Values estimated by a neural network for materials that may not exist

When a vacancy on the O sublattice in BaGe(PO4)2 [C2/m, #12] is calculated with ML-r2SCAN with HSE06 band edges (remark: further charges may be stable), the transition level above valence band (+1/0) is 2.50 eV.

We ran ML-DFT-HSE06 on Se on F's site in BaZnF4 [Cmc21] (remark: further charges may be stable) and found that its transition level above valence band (+1/0) is 2.47 eV.

We ran ML-DD-RSH-CAM on Se vacancy in Sr6SeO5 [C2/m] (remark: further charges may be stable) and found that its transition level above valence band (+1/0) is 3.98 eV.

When an O interstitial in Fe4GeO8 [C2/m, #12] is calculated with ML-DFT-HSE06 (remark: further charges may be stable), the transition level above valence band (+1/0) is 1.25 eV.